Estimated by a model fitted to DFT

formula	symmetry	case	functional	result
wurtzite ZnO	-	one N atom in place of a host O atom adjacent to the Y_Zn substitutional defect	surrogate HSE06	fixed-charge binding energy for N_O(+3) + Y_Zn(+1) → N_O–Y_Zn(+4) -1.36 eV
wurtzite GaN	P63mc	extra, interstitial Ga atom beside Sr on the Ga site	ML-predicted HSE06	binding energy associated with Sr_Ga(-1) + Ga_i(+1) → Sr_Ga–Ga_i(0) 0.98 eV
ferroelectric orthorhombic HfO2	-	one Sn atom in place of a host Hf atom immediately neighbouring substitutional F on the O site	estimated HSE06	neutral complex dissociation energy 1.17 eV
alpha-quartz SiO2	-	Se on O's site next to a vacancy of O	ML-estimated HSE06	fixed-charge binding energy for Se_O(0) + v_O(-1) → Se_O–v_O(-1) 1.01 eV
monoclinic ZrO2	-	nearest-neighbor pair of a manganese atom at an interstitial site and scandium substituting for zirconium	ML-estimated HSE06	stabilization energy of the pair in Sc_Zr(-1) + Mn_i(0) → Sc_Zr–Mn_i(-1) 0.22 eV
silicon	-	Li interstitial in the first coordination shell of one Te atom in place of a host Si atom	estimated HSE06	reaction energy gain for Te_Si(+2) + Li_i(+1) → Te_Si–Li_i(+3) -0.74 eV
zinc-blende GaAs	-	nearest-neighbor pair of a Li interstitial and the As vacancy	surrogate HSE06	E_B (neutral) 1.51 eV
theta-Al2O3	C2/m	Be_i-Co_i pair	ML-predicted HSE06	binding energy (positive if they attract) (Fermi level at the valence band's top) -1.61 eV
4H-SiC	-	single Sb atom replacing C with substitutional Sc on the Si site as its nearest neighbour	surrogate HSE06	binding energy (positive if they attract) (Fermi level at the conduction band's bottom) 0.64 eV
wurtzite AlN	-	hafnium atom occupying an aluminum lattice site adjacent to an interstitial vanadium atom	surrogate HSE06	E_bind (positive if bound) for neutral pair from neutral constituents 1.47 eV
β-Ga2O3	-	C on O's site next to interstitial Cl	ML-estimated HSE06	defect-pair binding energy for C_O(0) + Cl_i(0) → C_O–Cl_i(0) 1.01 eV
HfZrO4	Pc	nearest-neighbour configuration of Na at an interstitial site and N on the O sublattice, an ordered alloy	ML-HSE06	binding energy (positive if they attract) (between neutral defects) 3.79 eV
InGaZnO4	P2/m	Mg in place of one Zn atom next to a Sr atom occupying a Ga site, an ordered alloy	surrogate HSE06	binding energy of the pair in charge state +1 0.06 eV
anatase TiO2	-	Be on Ti's site next to Mg on Ti's site	ML-estimated HSE06	pair binding energy (Be_Ti(0) + Mg_Ti(+1) → Be_Ti–Mg_Ti(+1)) 1.11 eV
β-Si3N4	P63/m	1NN complex of Mn occupying one Si site with Ga on the Si sublattice	ML-predicted HSE06	pair binding energy at total charge -1 0.09 eV